Calculated results with some random noise added

Crystal, Space group, System, Method, Remark, Result
zircon-type HfSiO4, -, N on O's site next to Ti on Hf's site, approximate HSE06, -, pair binding energy at total charge +2 0.94 eV
diamond cubic Si, Fd-3m, carbon on the silicon site beside aluminum at a silicon site, approximate HSE06, -, binding energy in the neutral charge state 0.42 eV
β-Ga2O3, C2/m, S_O-Ti_Ga pair, approximate HSE06, S_O–Ti_Ga(+5) may not be converged; S_O(+4) may not be converged; the host may rearrange around S_O(+4), binding energy (positive if they attract) (S_O(+4) + Ti_Ga(+1) → S_O–Ti_Ga(+5)) -0.94 eV
HfZrO4, Pc, "Sr substituting for Hf next to Ta at a Hf site, an ordered alloy", approximate HSE06, -, binding energy (positive if they attract) (Sr_Hf(-2) + Ta_Hf(-1) → Sr_Hf–Ta_Hf(-3)) 0.27 eV
alpha-Al2O3, -, C on Al's site next to N on O's site, approximate HSE06, C_Al–N_O(-6) can rearrange into a lower defect; C_Al–N_O(-6) has rearranged away from the named sites; some electrons of C_Al–N_O(-6) may be the host's own; C_Al–N_O(-6) may not be converged; the host may rearrange around C_Al–N_O(-6); the host may rearrange around C_Al(-3), association energy for C_Al(-3) + N_O(-1) + 2 e⁻ → C_Al–N_O(-6) -0.2 eV
HfO2, Pca21, Sc on Hf's site next to Ta on Hf's site, approximate HSE06, -, binding energy of the -1 complex -0.14 eV
monoclinic ZrO2, -, complex of a Ga atom occupying a Zr site and Ge on the Zr site, approximate HSE06, -, binding energy for Ga_Zr(-1) + Ge_Zr(-2) → Ga_Zr–Ge_Zr(-3) -0.09 eV
rock-salt MgO, -, Al on Mg's site next to interstitial H, approximate HSE06, -, Fermi-level-dependent binding energy at the conduction band's bottom 0.83 eV
4H-SiC, P63mc, Ge on Si's site next to Si on C's site, approximate HSE06, Ge_Si–Si_C(0) can rearrange into a lower defect, binding energy when E_F lies at the conduction band's bottom -0.09 eV
rutile SnO2, P42/mnm, Ta on Sn's site next to Zn on Sn's site, approximate HSE06, -, binding energy (positive if they attract) (Ta_Sn(+1) + Zn_Sn(-1) → Ta_Sn–Zn_Sn(0)) 1.05 eV
wurtzite AlN, P63mc, Ga replacing an Al atom next to Sc substituting for Al, approximate HSE06, -, binding energy (Fermi level at the conduction band's bottom) 0.14 eV
InGaZnO4, P2/m, "complex of Ga on the Zn sublattice and the Zn monovacancy at nearest-neighbour separation, an ordered alloy", approximate HSE06, -, binding energy for E_F pinned at mid-gap 0.95 eV